These calculated values have been blurred a little, so none is exact

wurtzite GaN, magnesium–lithium complex (Mg_Ga–Li_i) by approximate HSE06 -> binding energy (> 0 is attractive) for neutral pair from neutral constituents 3.64 eV
monoclinic ZrO2, Zn_i migration, neutral by approximate r2SCAN -> migration energy barrier E_mig (for transport at least along [0 1 0]) 2.86 eV
zinc blende GaAs, Mo_i migration, neutral by approximate r2SCAN (remark: If the spin changes on the way, to 4 unpaired electrons, the barrier in r2SCAN could be as low as 1.26 eV; If the spin changes on the way, to 4 unpaired electrons, the barrier in HSE06 could be as low as 1.27 eV; If the spin changes on the way, to 2 unpaired electrons, the barrier in r2SCAN in the smaller cell could be as low as 1.69 eV) -> energy barrier for three-dimensional migration 2.08 eV
c-In2O3, nitrogen–silicon complex (N_O–Si_In) by approximate HSE06 (remark: N_O–Si_In(+5) has rearranged away from the named sites; N_O–Si_In(+5) may not be converged; the host may rearrange around N_O–Si_In(+5)) -> binding energy (> 0 is attractive) for (N_O-Si_In)^••••• formed from N_O^•••• + Si_In^• -0.41 eV